crystal  space group  case  method  remark  result
HfNi3  Pmmn  -  ML-r²SCAN  -  intraband plasma frequency 3.15 eV
amorphous SiO2/HfO2 with an oxide layer of 75% Na and 25% Eu  -  -  ML-r²SCAN  a learned potential made the glass; this method failed a lab check; the HfO2 is largely crystalline  ΔVT -1.346 V
RbH  Fm-3m  vacant H site  ML-r2SCAN+rVV10 with HSE06 band edges  further charges may be stable  donor level (+1/0) above Ev 2.60 eV
Cs2TeOF4  Cmcm  -  ML-r²SCAN  -  effective mass of a hole (m*h) 20.7 m_e
NiFe2Cl6  C2  neutral vacant Cl site, in the chlorine-rich limit  ML-r2SCAN+U+rVV10  -  energy of formation 3.48 eV
amorphous Al0.71Ca0.29O1.355  -  -  ML-r2SCAN+rVV10  a learned potential made the glass  density 2.97 g cm⁻³
BaO  P63/m  (10-10) surface, from the bulk band edges  ML-r²SCAN  -  ionization potential (IP) 3.00 eV
LiF (100) on top of La2TiO5 (100)  -  -  ML-r2SCAN+rVV10 with HSE06 band edges  -  ΔEv (film relative to the substrate) -3.16 eV
Ca2Mg2GeSi  P4mm  Ni on Si's site, in the growth that favours it most  ML-r2SCAN with HSE06 band edges  further charges may be stable  formation energy with the Fermi level at midgap 1.55 eV
CoSn2O5  Cmcm  -  ML-r2SCAN+U  without LO-TO splitting  highest Γ-point phonon frequency 733 1/cm
amorphous Ga3Ge15Si82  -  -  ML-HSE  a learned potential made the glass  estimated band gap excluding tail states 2.01 eV
Y5Se2  C2/c  (110) surface  ML-r²SCAN  -  workfunction 2.96 eV
Ga2Al4O9  C2/m  -  ML-r²SCAN  without LO-TO splitting  highest Γ-point phonon frequency 882 1/cm
RbIO4  I41/a  -  ML-r²SCAN  -  ion-clamped dielectric constant (r²SCAN) 2.56
FrAgCl2  P6_422  -  ML-r2SCAN+rVV10  -  rigidity modulus 5.8 GPa
Zn3(BH4)3(BO3)  Cmc2_1  migration of the Zn vacancy, ion charge: 2, path: the easiest  ML-HSE06 on a learned potential's paths  -  migration barrier Em 0.78 eV
Li4Cu6Mg2As4S13  I-42m  substitutional Pr impurity at the Cu site  an ML model of the study of a defect (r2SCAN, against HSE06's band edges)  further charges may be stable  defect formation energy at mid-gap under the most favorable growth conditions 3.23 eV
PtGa2Br8  C2/m  -  ML-r2SCAN+rVV10  -  rigidity modulus 5.1 GPa
Er4CuSc12  Im-3m  (111) surface  ML-r²SCAN  -  surface formation energy 1.18 J m-2
CdSiAsP  Cc  Sb on Si's site  ML-DD-RSH-CAM  further charges may be stable  donor level (+1/0) above Ev 1.47 eV
Cu(001) on Mg-ended KMgF3(001) (cubic perovskite structure)  -  -  ML-r2SCAN+rVV10  this method failed a lab check  interfacial work of separation 0.51 J m-2
YMgBi4(111)  F-43m  -  ML-r²SCAN  -  surface formation energy 0.28 J m-2
Mg8Ti3Sb3Ru3Au  P6_3/mmc  -  ML-r²SCAN  -  intraband plasma frequency 2.05 eV
NaLiMgGe  F-43m  -  ML-r2SCAN+rVV10  -  bulk modulus 39.4 GPa
Li16Sc4Ni9Pd3  P4mm  -  ML-r²SCAN  -  estimated Eg 0.00 eV
SmGdMo2S7  I4_1/a  -  ML-r2SCAN+U and HSE06  -  high-frequency dielectric constant ε∞ 9.9
amorphous H22C54Hf9N15 at 2.820 g/cm³  -  -  ML-r2SCAN+rVV10  a learned potential made the glass  formation energy 0.04 eV per atom
Sr2BiInO6  P2_1/c  -  ML-r2SCAN+rVV10  -  effective mass of a hole (m*h) 2.56 m_e
FeAl2VO6(21-31)  R3  -  ML-r2SCAN+U+rVV10  -  ionization potential (IP) 5.16 eV
Pt6Al2B(110)  Fm-3m  -  an ML model of the study of adsorption in HSE06 (starting from r2SCAN's structures)  -  HCOO adsorption energy (HSE06) -1.89 eV
Sm7SnPbCl7O10  Pmc2_1  -  ML-r²SCAN  without LO-TO splitting  highest Γ-point phonon frequency 616 1/cm
Hf9ZrScB22  Cm  -  ML-r²SCAN  -  estimated Eg 0.00 eV